{"formula": "Be12Hf4Y3SrN17", "sg": "P2_1", "xc": "ML-HSE06", "optical permittivity ε_opt": 5.70}
{"formula": "CuCaAsO4", "sg": "Imma", "xc": "ML-r²SCAN+U", "remark": "without LO-TO splitting", "highest Γ-point phonon frequency [cm⁻¹]": 820}
{"formula": "WGaInO6", "sg": "P-31c", "xc": "ML-HSE06", "optical permittivity ε_opt": 4.57}
{"formula": "(10-11)-oriented TmCsS2 surface", "sg": "R-3m", "case": "from the bulk band edges", "xc": "ML-HSE06", "remark": "4f levels left out", "valence band maximum below the vacuum level [eV]": 4.53}